Machine-learning estimates, not calculations

zincblende SiC, iodine–potassium complex ($\mathrm{I_{Si}}$–$\mathrm{K_{i}}$); surrogate DFT-HSE06; E$_b$ (positive = bound) for $\mathrm{I_{Si}}^{+2}$ + $\mathrm{K_{i}}^{+1}$ → ($\mathrm{I_{Si}}$-$\mathrm{K_{i}}$)$^{+3}$: -0.71 eV